Machine-learning estimates (not calculations):

According to ML-r²SCAN, RhSrS (P4_2/mmc) has a ρλ along the worst axis of 264 ×10⁻¹⁶ Ω m².